Machine-learning estimates, not calculations

Compound	Theory	Work of separation [J/m²]
rhombohedral HgIn (112̄0) deposited on hexagonal molybdenum monocarbide (101̄0)	surrogate r2SCAN+rVV10	1.7